Estimates, from a fitted model

# ML-estimated atomic volume [Å³]; ML-estimated CTE [ppm/°C]
Ba3 Lu1 O6 Rh1 [No. 167] | 15.78 12
O12 P3 Rb1 Zr2 | 14.55 6.6
Pt3 S8 Sr2 | 21.6 13
RuH4O2 | 8.08 22
As1 Ni1 Tm1 | 17.44 12
B2 Cl2 O5 Pr2 | 14.73 14
Al4 Ce1 Na1 Se8 | 25.4 12
InScMo0.8Se0.2O6 [No. 163] | 11.89 8.0